Estimated by a model fitted to DFT

estimated r²SCAN+rVV10 run on NbRh3(100) [Pm-3m] with a Ba3SnO(100) [Pm-3m] overlayer finished: work of separation = 2.55 J m-2
estimated r²SCAN+rVV10 run on RbO(013) [Immm] with a TiSi2(010) [Cmcm] overlayer (remark: this method failed a lab check: work of separation) finished: work of separation = 0.43 J m-2